Surrogate-model predictions

When a hexagonal MoN(10-10)/tetragonal SnF₄(001) junction is calculated with ML-r2SCAN+rVV10 (remark: this method failed a lab check: work of separation), the work of separation is 1.85 J/m².
We ran ML-r2SCAN+rVV10 on an orthorhombic BaTiO₃(010)/orthorhombic Sr₂In₂O₅(100) junction and found that its work of separation is 2.02 J/m².
We ran ML-r2SCAN+rVV10 on a 1:2 ordered perovskite Ba₃MgNb₂O₉(0001)/tetragonal YPO₄(110) junction and found that its work of separation is 1.24 J/m².
When Fe(110) bonded to Sr-terminated SrMoO₃(001) is calculated with ML-r2SCAN+rVV10 (remark: this method has passed no lab check, and failed one on pairs that react), the work of separation is 1.39 J/m².
We ran ML-r2SCAN+rVV10 on a tetragonal RuIn₃(101)/half-Heusler LiZnP(110) junction and found that its work of separation is 1.21 J/m².
We ran ML-r2SCAN+rVV10 on P42/mnm Ti2N(210) on I-42d AgGaTe2(103) (remark: this method failed a lab check: work of separation) and found that its work of separation is 2.47 J/m².
When Fm-3m Al(100) on Pnma IrGe(011) is calculated with ML-r2SCAN+rVV10, the work of separation is 2.5 J/m².
We ran ML-r2SCAN+rVV10 on Fm-3m Cu(100) on P-4m2 HgCdTe2(001) [zincblende (100)] (remark: this method failed a lab check: work of separation) and found that its work of separation is 1.18 J/m².
We ran ML-r2SCAN+rVV10 on C2/m NbAs2(001) on P21212 As2SO6(001) (remark: this method failed a lab check: work of separation) and found that its work of separation is 1.16 J/m².
We ran ML-r2SCAN+rVV10 on a cubic Ir₃Ge₇(110)/cubic CoGa(110) junction and found that its work of separation is 2.77 J/m².
When Fm-3m Ca(110) on Fm-3m ScSe(100) is calculated with ML-r2SCAN+rVV10, the work of separation is 0.93 J/m².
We ran ML-r2SCAN+rVV10 on an orthorhombic CrB(010)/orthorhombic AlO₂H(100) junction (remark: this method failed a lab check: work of separation) and found that its work of separation is 1.07 J/m².
When an α-B₆O(10-11)/tetragonal MgF₂(101) junction is calculated with ML-r2SCAN+rVV10, the work of separation is 1.82 J/m².
When a bcc Li(100)/orthorhombic InI(010) junction is calculated with ML-r2SCAN+rVV10 (remark: this method failed a lab check: work of separation), the work of separation is 0.63 J/m².
We ran ML-r2SCAN+rVV10 on a perovskite SrBiO₃(10-1)/cubic PbSe(110) junction and found that its work of separation is 0.99 J/m².
We ran ML-r2SCAN+rVV10 on a tetragonal MnIr(110)/orthorhombic HfSi(001) junction and found that its work of separation is 4.34 J/m².